Estimates from a network trained on simulations for real and hypothetical materials (not first-principles results)

At the ML-DFT-r2SCAN level, monoclinic Na2WO6Te (#6) shows an estimated direct band gap with SOC of 3.7 eV.

According to ML-r²SCAN+rVV10, trigonal GeIBr (#156) has an estimated direct band gap with SOC of 2.3 eV.

At the ML-DFT-HSE06 level, orthorhombic Bi2O6S (#68) shows an estimated direct band gap with SOC of 3.6 eV.

At the ML-DFT-r2SCAN level, Ba3SeO6 (R-3) shows an estimated direct band gap with SOC of 3.6 eV.

According to ML-r²SCAN+rVV10, orthorhombic RbSO2Sb (#59) has an estimated direct band gap with SOC of 2.7 eV.

At the ML-DFT-HSE06 level, Tl3K2IO6 (C2/m) shows an estimated direct band gap with SOC of 2.6 eV.

According to ML-r²SCAN+rVV10, triclinic H4Au3C3IOF2 (#2) has an estimated direct band gap with SOC of 1.7 eV.

According to ML-DFT-HSE06, cubic LiZrIrGe (lithium zirconium iridium germanide) (#216) has an estimated direct band gap with SOC of 2.6 eV.

According to ML-r²SCAN+rVV10, triclinic NaC4NH3Cl (#2) has an estimated direct band gap with SOC of 3.3 eV.

According to ML-DFT-r2SCAN, tetragonal K2CuPdF6 (potassium copper palladium fluoride) (#139) has an estimated direct band gap with SOC of 1.2 eV.

At the ML-DFT-HSE06 level, rhombohedral KNa2ScI6 (potassium sodium scandium iodide) (#146) shows an estimated direct band gap with SOC of 3.4 eV.

At the ML-r²SCAN+rVV10 level, orthorhombic Rb4KI5 (rubidium potassium iodide) (#71) shows an estimated direct band gap with SOC of 4.1 eV.